Surrogate-model predictions

wurtzite AlN, Mn_Al-Zr_Al pair | ML-predicted HSE06 | binding energy associated with Mn_Al(-1) + Zr_Al(0) → Mn_Al–Zr_Al(-1): 0.49 eV
4H-SiC, Zr on Si's site next to interstitial N | estimated HSE06 | binding energy (attraction positive) for Zr_Si(0) + N_i(+2) → Zr_Si–N_i(+2): 0.82 eV
Hf0.5Zr0.5O2 in hafnia's polar orthorhombic form, with Hf and Zr in alternate (001) planes, W in place of one Hf atom beside a Ta atom occupying a Zr site | ML-predicted HSE06 | binding energy when E_F lies at the conduction band's bottom: -0.62 eV
periclase (MgO), Ga_Mg-K_i pair | estimated HSE06 | equilibrium binding energy at mid-gap: -0.29 eV